Approximate values from a learned model

ML-r²SCAN run on Nb3Ir/GaN(000-1) Schottky contact finished: interface energy = 1.11 J/m²
ML-r²SCAN run on W/ZnO(000-1) Schottky contact finished: interface energy = -0.02 J/m²